Estimates for ideal, clean interfaces

According to ML-predicted r²SCAN+rVV10, Sc(0001) in contact with PbF2(111) (remark: this method failed a lab check: a work of adhesion's change between two substrates) has an ideal work of separation of 3.16 J m-2.

According to ML-predicted r²SCAN+rVV10, a zinc-blende BeTe(111)B/rhombohedral RbDyS2(0001) junction has an ideal work of separation of 0.46 J m-2.

At the ML-predicted r²SCAN+rVV10 level, P-3m1 Pr2O2Se(01-11) on Pnma Sb2S3(101) shows an ideal work of separation of 0.61 J m-2.

According to ML-predicted r²SCAN+rVV10, P213 CoSi(100) on Fm-3m NdTe(100) has an ideal work of separation of 2.2 J m-2.

According to ML-predicted r²SCAN+rVV10, a tetragonal V3B2(100)/CrB-type NiB(110) junction has an ideal work of separation of 5.99 J m-2.

According to ML-predicted r²SCAN+rVV10, an orthorhombic CrB(021)/cubic PrB6(111) junction has an ideal work of separation of 3.98 J m-2.

According to ML-predicted r²SCAN+rVV10, Ir(111) in contact with Ni2B(112) (remark: this method has passed no lab check, and failed one on pairs that react) has an ideal work of separation of 4.54 J m-2.

According to ML-predicted r²SCAN+rVV10, a tetragonal Ti2N(210)/fcc Ag(100) junction has an ideal work of separation of 2.83 J m-2.

According to ML-predicted r²SCAN+rVV10, a CsCl-type ThTe(110)/perovskite CaSnO3(001) junction (remark: this method failed a lab check: work of separation) has an ideal work of separation of 4.03 J m-2.

At the ML-predicted r²SCAN+rVV10 level, a hexagonal HfB2(0001)/hexagonal PtSb(10-10) junction shows an ideal work of separation of 3.43 J m-2.

At the ML-predicted r²SCAN+rVV10 level, R-3m TlSbTe2(0001) on I-42d AgGaTe2(101) shows an ideal work of separation of 0.36 J m-2.

According to ML-predicted r²SCAN+rVV10, R-3m KLaTe2(10-11) on P42/mnm MgF2(101) has an ideal work of separation of 0.38 J m-2.